Estimates from a network trained on simulations for materials that may not exist (not simulated directly).

ML-r2SCAN with HSE06 band edges predicts that the point defect H_i in ZnAu2F8 (P21/c) (remark: further charges may be stable) has a transition level above valence band (+1/0) of 2.17 eV.
ML-r2SCAN gives crystalline NbTiN2/a-Al2O3, with 7 O/nm² at the interface (remark: a learned potential made the glass; this method failed a lab check) an effective work function of 5.89 eV.